Estimated by a model fitted to DFT

ML-r2SCAN+rVV10 predicts that P63/mmc LaSeF(10-10) on R-3m RbTbSe2(10-11) has an interface separation energy of 0.58 J/m2.

ML-r2SCAN+rVV10 gives the AlF3(01-12) (R-3c)/Ca2GeO4(010) (Pnma) interface an interface separation energy of 0.89 J/m2.

ML-r2SCAN+rVV10 gives the PtGe2(110) (Pnnm)/V8N(100) (P42/mnm) interface an interface separation energy of 4.59 J/m2.

ML-r2SCAN+rVV10 predicts that the ZrW2(100) (Fd-3m)/Zr3Si(100) (P42/n) interface has an interface separation energy of 4.7 J/m2.

ML-r2SCAN+rVV10 predicts that the interface between Sr(001) and Ti-terminated Ti2AlC(0001) (remark: this method has passed no lab check, and failed one on pairs that react) has a work of interfacial separation per unit area of 1.69 J/m2.

ML-r2SCAN+rVV10 predicts that I4/mmm ZrAl3(101) on P4/mbm Mo3B2(201) has an interface separation energy of 3.59 J/m2.

ML-r2SCAN+rVV10 gives I4/mcm AgAuF4(110) on Fm-3m SnTe(110) an interface separation energy of 0.96 J/m2.

ML-r2SCAN+rVV10 predicts that the ThO2(111) (Fm-3m)/Bi4O7(010) (P-1) interface has an interface separation energy of 0.36 J/m2.

ML-r2SCAN+rVV10 gives the Ni3Sn4(001) (C2/m)/Fe(111) (Im-3m) interface an interface separation energy of 3.02 J/m2.

ML-r2SCAN+rVV10 gives P-3m1 NiTe2(0001) on C2/m Y2Si2O7(110) (remark: this method failed a lab check: work of separation) an interface separation energy of 0.44 J/m2.

ML-r2SCAN+rVV10 predicts that the CoGe2(111) (Cmce)/Ni2Si(001) (Pnma) interface has an interface separation energy of 2.88 J/m2.

ML-r2SCAN+rVV10 gives the Cr3C(001) (Pnma)/CoSn2(100) (I4/mcm) interface an interface separation energy of 3.68 J/m2.